Surrogate-model predictions

surrogate r2SCAN+rVV10 run on orthorhombic HfTe₅ (010)/orthorhombic PdSi (101) interface finished: work of separation per unit area = 0.8 J/m^2
surrogate r2SCAN+rVV10 run on tetragonal Zr₃Te (110)/B2 ThTe (110) interface finished: work of separation per unit area = 2.4 J/m^2
surrogate r2SCAN+rVV10 run on trigonal PtSe₂ (0001)/hexagonal ScB₂ (10-11) interface finished: work of separation per unit area = 1.2 J/m^2
surrogate r2SCAN+rVV10 run on cubic Cs₂GeF₆ (110)/rhombohedral KSmS₂ (10-14) interface finished: work of separation per unit area = 0.4 J/m^2
surrogate r2SCAN+rVV10 run on orthorhombic NbB (111)/antiferroelectric PbZrO₃ (011) interface (remark: this method failed a lab check: work of separation) finished: work of separation per unit area = 1.9 J/m^2
surrogate r2SCAN+rVV10 run on cubic V₃Sn (110)/cubic PtAl (110) interface finished: work of separation per unit area = 5.3 J/m^2
surrogate r2SCAN+rVV10 run on tetragonal CoPt (101)/orthorhombic Ru₅Si₃ (010) interface finished: work of separation per unit area = 3.8 J/m^2
surrogate r2SCAN+rVV10 run on trigonal Rb₂PtC₂ (10-10)/monoclinic ScTaO₄ (110) interface finished: work of separation per unit area = 0.4 J/m^2
surrogate r2SCAN+rVV10 run on L12 NbRh₃ (110)/tetragonal TiH₂ (101) interface finished: work of separation per unit area = 3.7 J/m^2
surrogate r2SCAN+rVV10 run on cubic SrHg (110)/trigonal Ta₂C (01-11) interface finished: work of separation per unit area = 2.1 J/m^2
surrogate r2SCAN+rVV10 run on Fm-3m TaN(100) on P42/mnm V8N(110) finished: work of separation per unit area = 4.5 J/m^2
surrogate r2SCAN+rVV10 run on Pm-3m Pd3Sn(100) on Pm-3m NdHg(100) finished: work of separation per unit area = 4 J/m^2
surrogate r2SCAN+rVV10 run on tetragonal Zr₉S₂ (001)/tetragonal MoSi₂ (001) interface finished: work of separation per unit area = 4.1 J/m^2
surrogate r2SCAN+rVV10 run on Fm-3m Co2MnGe(111) on I-42m Ag2BaGeS4(100) (remark: this method failed a lab check: work of separation) finished: work of separation per unit area = 2 J/m^2
surrogate r2SCAN+rVV10 run on hexagonal Si₃N₄ (11-20)/monoclinic As₂Te₃ (201) interface finished: work of separation per unit area = 1 J/m^2
surrogate r2SCAN+rVV10 run on P63/mcm Mn5Ge3(10-10) on P21/m NbSe3(001) finished: work of separation per unit area = 1.2 J/m^2
surrogate r2SCAN+rVV10 run on cubic YbHg (111)/orthorhombic Ag₂SO₄ (001) interface (remark: this method failed a lab check: work of separation) finished: work of separation per unit area = 1.9 J/m^2
surrogate r2SCAN+rVV10 run on tetragonal Cu₂CdSiTe₄ (001)/B1 LiH (100) interface finished: work of separation per unit area = 0.5 J/m^2
surrogate r2SCAN+rVV10 run on rhombohedral LiPb (11-20)/cubic TaIr₃ (110) interface finished: work of separation per unit area = 3.2 J/m^2
surrogate r2SCAN+rVV10 run on Au (001) in contact with Ta₂O₅ (110) (remark: this method failed a lab check: a work of adhesion's change between two substrates) finished: interface separation energy = 0.8 J/m^2
surrogate r2SCAN+rVV10 run on CuAu-I-type MnPt (001)/orthorhombic Sr₃P₄ (110) interface (remark: this method failed a lab check: work of separation) finished: work of separation per unit area = 2.2 J/m^2
surrogate r2SCAN+rVV10 run on MgCu2-type YNi₂ (110)/scheelite HfGeO₄ (001) interface (remark: this method failed a lab check: work of separation) finished: work of separation per unit area = 2.6 J/m^2
surrogate r2SCAN+rVV10 run on cubic ScPt₃ (100)/tetragonal SrNb₄O₆ (001) interface finished: work of separation per unit area = 2.4 J/m^2
surrogate r2SCAN+rVV10 run on Pd(001) on Si-ended W5Si3(110) (W5Si3 structure) (remark: this method has passed no lab check, and failed one on pairs that react) finished: interface separation energy = 4.1 J/m^2